Machine-learning estimates, not calculations

wurtzite AlN, Al_i-Ni_i pair; ML-HSE06; defect-pair binding energy for Al_i(+3) + Ni_i(+1) → Al_i–Ni_i(+4) -1.47 eV
periclase (MgO), Hf on the Mg sublattice and Cu substituting for Mg side by side; ML-HSE06; fixed-charge binding energy (q = +1) 1.17 eV
2H-MoS2 [P63/mmc], complex of an interstitial F atom and substitutional B on the Mo site at nearest-neighbour separation; surrogate HSE06; fixed-charge binding energy (q = -3) -0.49 eV
crystalline InGaZnO4, with Ga and Zn ordered in rows, Ge on Zn's site next to Nb on Zn's site; ML-HSE06; binding energy for Ge_Zn(+2) + Nb_Zn(+1) + e⁻ → Ge_Zn–Nb_Zn(+2) -0.43 eV